Estimated by a model fitted to DFT

ScB₁₂(111) with a Nb₅N₆(0001) overlayer by surrogate r2SCAN+rVV10 => work of separation 3.62 J/m²
RbTbSe₂(10-14) with a Pt₅Se₄(001) overlayer by surrogate r2SCAN+rVV10 (remark: this method failed a lab check: work of separation) => work of separation 0.62 J/m²
GaSb(111)A with an YNi₂(111) overlayer by surrogate r2SCAN+rVV10 (remark: this method failed a lab check: work of separation) => work of separation 2.75 J/m²
NaCl(110) with a Sb₂Se₃(100) overlayer by surrogate r2SCAN+rVV10 => work of separation 0.24 J/m²
c-BN(100) with a Ni₂Si(001) overlayer by surrogate r2SCAN+rVV10 (remark: this method failed a lab check: work of separation) => work of separation 3.28 J/m²
Ba₅Sb₄(100) with a Pt(100) overlayer by surrogate r2SCAN+rVV10 (remark: this method failed a lab check: work of separation) => work of separation 3.12 J/m²
TiC(100) with a Cr(110) overlayer by surrogate r2SCAN+rVV10 => work of separation 3.55 J/m²
I41md NbAs(101) on P-3m1 MgO2H2(0001) by surrogate r2SCAN+rVV10 (remark: this method failed a lab check: work of separation) => work of separation 0.37 J/m²
Li₃Sb(110) with a NiF₂(110) overlayer by surrogate r2SCAN+rVV10 => work of separation 1.29 J/m²
Nb₂Se₉(001) with a Cu(110) overlayer by surrogate r2SCAN+rVV10 (remark: this method failed a lab check: work of separation) => work of separation 1.36 J/m²
BaCu₂Se₂(100) with a wurtzite CuI(10-10) overlayer by surrogate r2SCAN+rVV10 => work of separation 0.61 J/m²
ScPt(110) with a Nb₆C₅(110) overlayer by surrogate r2SCAN+rVV10 => work of separation 3.52 J/m²
Mo₅Si₃(101) with a PtCoO₂(0001) overlayer by surrogate r2SCAN+rVV10 => work of separation 6.14 J/m²
Mo(111) with an Ac(110) overlayer by surrogate r2SCAN+rVV10 => work of separation 2.88 J/m²
Cmcm ZrGe2(010) on Fd-3m MgIn2S4(100) by surrogate r2SCAN+rVV10 (remark: this method failed a lab check: work of separation) => work of separation 1.44 J/m²
RbLuSe₂(0001) with an YGa₂(10-11) overlayer by surrogate r2SCAN+rVV10 (remark: this method failed a lab check: work of separation) => work of separation 0.33 J/m²